Neural-network predictions for real and hypothetical materials:

Q: What does ML-r2SCAN meta-GGA give for CaSc2Zn3 in P4/mmm?
A: The transverse elastic wave velocity vt is 2.95 km/s.

Task: estimate the ML-r2SCAN meta-GGA result for Zr5ScV4GeO5 in Cmmm.
Answer: transverse elastic wave velocity vt 3.75 km/s

Q: What does ML-r2SCAN meta-GGA give for Zr4Mn2As3 in Amm2?
A: The transverse elastic wave velocity vt is 3.25 km/s.

Q: What does ML-r2SCAN meta-GGA give for Tm5AsS4 in Immm?
A: The transverse elastic wave velocity vt is 2.56 km/s.

Task: estimate the ML-r²SCAN+U result for K7Ga3S8 in P42mc.
Answer: transverse elastic wave velocity vt 2.20 km/s

Q: What does ML-r2SCAN meta-GGA give for Sr2PtAuP2 in P4_2/mcm?
A: The transverse elastic wave velocity vt is 2.19 km/s.

Q: What does ML-r2SCAN meta-GGA give for YAlZn4 in Pmmm?
A: The transverse elastic wave velocity vt is 2.84 km/s.

Task: estimate the ML-r2SCAN meta-GGA result for ScMn3In9 in C2/m.
Answer: transverse elastic wave velocity vt 1.83 km/s